According to ML-r²SCAN+rVV10, Sn2CdHgLi4S8 [P-42m] has a conduction-band density-of-states effective mass of 0.30 m0.

At the ML-r²SCAN+rVV10 level, MgGa2Cl8 [C2/c] shows a conduction-band density-of-states effective mass of 0.57 m0.

At the ML-r²SCAN level, Sr3Ga3N5 [P-1] shows a conduction-band density-of-states effective mass of 0.237 m0.

According to ML-r²SCAN, La2H4S [R-3m] has a conduction-band density-of-states effective mass of 2.9 m0.

At the ML-r²SCAN+U level, Fe5K2GeSb3O15 [P21] shows a conduction-band density-of-states effective mass of 8.5 m0.

According to ML-r²SCAN+rVV10, nickel dibromide [P-3m1] has a conduction-band density-of-states effective mass of 10.1 m0.

At the ML-r²SCAN+rVV10 level, Al2HgSe4 [R-3m] shows a conduction-band density-of-states effective mass of 0.217 m0.

At the ML-r²SCAN level, Nd3SbO7 [Cmcm] shows a conduction-band density-of-states effective mass of 0.54 m0.

At the ML-r²SCAN level, Ce10Mn5Se6S4O10 [P-4m2] shows a conduction-band density-of-states effective mass of 2.7 m0.

According to ML-r²SCAN+rVV10, CeLaH2F4 [P-6m2] has a conduction-band density-of-states effective mass of 25.3 m0.

According to ML-r²SCAN+rVV10, BiMgSrAt [R-3m] has a conduction-band density-of-states effective mass of 0.34 m0.

According to ML-r²SCAN+rVV10, CeCaK2Se4 [P2/m] has a conduction-band density-of-states effective mass of 29 m0.

According to ML-r²SCAN, Y16MnGa15O48 [P1] has a conduction-band density-of-states effective mass of 9.0 m0.

According to ML-r²SCAN+U, NiZnSc2F12 [Pccm] has a conduction-band density-of-states effective mass of 6.2 m0.

At the ML-r²SCAN+U level, ZrGaSbO6 [P213] shows a conduction-band density-of-states effective mass of 0.41 m0.

According to ML-r²SCAN+U, TaFeBaO5 [C2/c] has a conduction-band density-of-states effective mass of 7.9 m0.